# Estimates from a network trained on simulations for materials that may not exist (not calculations)

formula; symmetry; system; theory; result
rhombohedral K2Sn(BrO3)6; R-3, no. 148; -; ML-r²SCAN shifted to the HSE06 gap; Δn(589 nm) 0.033
monoclinic C14H12N2NiO2; P2_1/c, no. 14; -; ML-r²SCAN shifted to the HSE06 gap; optical absorption edge at 10 μm⁻¹ (direct transitions only) 3.38 eV
tetragonal La2Ga2Al2O9; I4_1/amd, no. 141; -; ML-DFT (r2SCAN); density-of-states mass of conduction electrons 0.50 mₑ
rhombohedral Cs2Re2S5; R-3c, no. 167; -; ML-r²SCAN+rVV10; D_calc 5.38 g/cm^3
tetragonal Ti2Pt2GaSb; I-42d, no. 122; -; ML-DFT (r2SCAN); cohesive energy per atom 5.32 eV/atom
Ca8La2Ga4Ir3Pt3; R3m; -; ML-DFT (r2SCAN); unscreened intraband plasma energy 2.11 eV
hexagonal Ti5GeBi3; P6_3/mcm, no. 193; -; ML-DFT (r2SCAN); ε2^inter(1 eV) 39.5
LiBe4P3; Cmcm; (001) surface, from the bulk band edges; ML-hybrid DFT (HSE06); electron affinity (EA) 3.09 eV
LiZnN (110) on a TiCoSb (100) substrate; -; -; ML-r²SCAN+rVV10 with HSE06 band edges; CBO (film − the substrate) -0.03 eV
triclinic Ba3MgNp7O16; P1, no. 1; -; ML-r²SCAN+U; volume 16.3 Å^3/atom
BaCoO3; Pm-3m; -; ML-r²SCAN+U; √⟨v_F²⟩ 3.41 ×10⁵ m/s
rhombohedral La2CaSe; R-3m, no. 166; -; ML-r²SCAN+rVV10; elastic modulus c13 20 GPa